Approximate values from a learned model for materials that may not exist (not first-principles results):

With ML-r2SCAN, we obtain for AuGaRuW (P42/nmc, no. 137) (remark: probably metallic, and in good metals electrons carry most of the heat) a κ_L,min of 0.791 W m⁻¹ K⁻¹.